Task: estimate the ML model of a learned potential result for a-Ge–Si–Te–Se–S (20 at.% Ge, 18 at.% Si, 23 at.% Te, 11 at.% Se and 28 at.% S).
Answer: density 3.45 g/cm³

Q: What does an ML model of a learned potential give for a-MgSiLaAlOx (Mg:Si:La:Al = 40:37:14:9)?
A: The density is 3.38 g/cm³.

Task: estimate the ML model of a learned potential result for a-Ga–Sb–S (13 at.% Ga, 15 at.% Sb and 72 at.% S).
Answer: density 3.26 g/cm³

Q: What does an ML model of a learned potential give for amorphous Ge53Si15Se28S4?
A: The density is 4.29 g/cm³.

Task: estimate the ML model of a learned potential result for a-Ga–Sb–Se (35 at.% Ga, 27 at.% Sb and 38 at.% Se).
Answer: density 5.11 g/cm³

Task: estimate the ML model of a learned potential result for amorphous Si55Mg32Al13 oxide.
Answer: density 2.51 g/cm³

Task: estimate the ML model of a learned potential result for a-Ge–As–Se (13 at.% Ge, 42 at.% As and 45 at.% Se).
Answer: density 4.26 g/cm³

Q: What does an ML model of a learned potential give for a-As–Se–S (41 at.% As, 9 at.% Se and 50 at.% S)?
A: The density is 3.20 g/cm³.

Q: What does an ML model of a learned potential give for a-Si-Sc-Al-O-N (cation ratio Si:Sc:Al = 80:13:7, N/(N+O) = 0.26)?
A: The density is 2.65 g/cm³.

Task: estimate the ML model of a learned potential result for a-Ga–Ge–Si–Se–S (33 at.% Ga, 3 at.% Ge, 14 at.% Si, 24 at.% Se and 26 at.% S).
Answer: density 3.68 g/cm³

Q: What does an ML model of a learned potential give for a-As–Se–S (52 at.% As, 17 at.% Se and 31 at.% S)?
A: The density is 3.64 g/cm³.

Q: What does an ML model of a learned potential give for amorphous Al57Si43 oxynitride with 37% N?
A: The density is 2.85 g/cm³.